Crystal, Symmetry, Case, Functional, E_form [eV]
rhombohedral LaAlO3, "R3c, No. 161", "neutral O-site vacancy, O-rich conditions", ML-r2SCAN+rVV10, 6.91
Y5Ge3O, P63/mcm, "neutral O vacancy, O-rich", ML-r²SCAN, 6.12
rhombohedral Ba2Bi2O5, "R3, No. 146", "neutral Bi-site vacancy, Bi-rich conditions", ML-r2SCAN+U, 4.06
orthorhombic OsSi2, "Pnma, No. 62", "neutral Os-site vacancy, Os-rich conditions", ML-r²SCAN, 3.85
orthorhombic La2GaP, "Cmcm, No. 63", "neutral Ga-site vacancy, Ga-rich conditions", ML-r²SCAN, 1.97
tetragonal CaAgZn3, "I4mm, No. 107", "neutral Zn-site vacancy, Zn-rich conditions", ML-r²SCAN, 0.76
Ni2SiO4, I-4, "neutral Si vacancy, Si-rich", ML-r2SCAN+U, 12.75
tetragonal BaCu4S4, "I4/m, No. 87", "neutral Cu-site vacancy, Cu-rich conditions", ML-r²SCAN, 0.85
BaMgGe, P4/nmm, "neutral Ba vacancy, Ba-rich", ML-r²SCAN, 2.39
monoclinic PdCu2Sb2, "P21/c, No. 14", "neutral Sb-site vacancy, Sb-rich conditions", ML-r²SCAN, 1.01
RhIr2Sn4, C2/m, "neutral Sn vacancy, Sn-rich", ML-r²SCAN, 2.49
Cu3Mo6Pt2Se14, R3, "neutral Se vacancy, Se-rich", ML-r2SCAN+rVV10, 2.67
orthorhombic Mn4HfN5, "Immm, No. 71", "neutral Hf-site vacancy, Hf-rich conditions", ML-r²SCAN, 5.32
CsKPbO3, Cmcm, "neutral K vacancy, K-rich", ML-r²SCAN, 4.27
monoclinic KRbAu3, "Cm, No. 8", "neutral Rb-site vacancy, Rb-rich conditions", ML-r²SCAN, 1.47
tetragonal Zr5AgIn3, "P-421m, No. 113", "neutral Zr-site vacancy, Zr-rich conditions", ML-r²SCAN, 1.59
orthorhombic Sm3Ru2Ga9, "Immm, No. 71", "neutral Sm-site vacancy, Sm-rich conditions", ML-r²SCAN, 3.61
orthorhombic CaRhSi2, "Cmcm, No. 63", "neutral Ca-site vacancy, Ca-rich conditions", ML-r²SCAN, 3.33
monoclinic Li2CoCrO4, "P2/m, No. 10", "neutral O-site vacancy, O-rich conditions", ML-r2SCAN+U, 4.55
Ca6Y2Mn8NiPtO28, R-3m, "neutral O vacancy, O-rich", ML-r²SCAN, 2.59
hexagonal Mo5N6, "P63/mcm, No. 193", "neutral Mo-site vacancy, Mo-rich conditions", ML-r²SCAN, 2.35
tetragonal Ac2O2Te, "I4/mmm, No. 139", "neutral Ac-site vacancy, Ac-rich conditions", ML-r²SCAN, 9.71
rhombohedral Pu7FeI12, "R-3, No. 148", "neutral I-site vacancy, I-rich conditions", ML-r2SCAN+rVV10, 3.10
orthorhombic BiMnSbS4, "Cmc21, No. 36", "neutral S-site vacancy, S-rich conditions", ML-r2SCAN+rVV10, 1.84
rhombohedral Nd3V2C5, "R-3m, No. 166", "neutral vanadium-site vacancy, V-rich conditions", ML-r²SCAN, 3.40
monoclinic Sr4Cu7AgS8, "C2/c, No. 15", "neutral Cu-site vacancy, Cu-rich conditions", ML-r²SCAN, -0.11
NiMoN2, P63/mmc, "neutral N vacancy, N-rich", ML-r²SCAN, 1.87
triclinic CuMn(CO3)2, "P-1, No. 2", "neutral O-site vacancy, O-rich conditions", ML-r2SCAN+U, 3.55
triclinic C18H16Cl4N2O2, "P-1, No. 2", "neutral C-site vacancy, C-rich conditions", ML-r²SCAN, 0.22
tetragonal Zr3MnRu2, "P4/mmm, No. 123", "neutral Mn-site vacancy, Mn-rich conditions", ML-r²SCAN, 1.26
monoclinic Ni3TiO5, "P21/m, No. 11", "neutral O-site vacancy, O-rich conditions", ML-r2SCAN+U, 4.66
InGa4Sb5, R3m, "neutral In vacancy, In-rich", ML-r2SCAN+rVV10, 1.75